Estimated by a model fitted to DFT

With estimated r2SCAN+rVV10, we obtain for a B2 PrMg(110)/chalcopyrite CaGeN2(110) stack (remark: this method failed a lab check: work of separation) a work of separation of 2.11 J/m².
Calculations on a fcc Pt(110)/fcc Co(100) stack with estimated r2SCAN+rVV10 yield a work of separation of 4.43 J/m².
With estimated r2SCAN+rVV10, we obtain for a tetragonal Zr2Ni(211)/fcc Co(110) stack a work of separation of 4.27 J/m².
Calculations on a cubic ScNiSb(110)/chalcopyrite CuAlTe2(110) stack with estimated r2SCAN+rVV10 yield a work of separation of 1.74 J/m².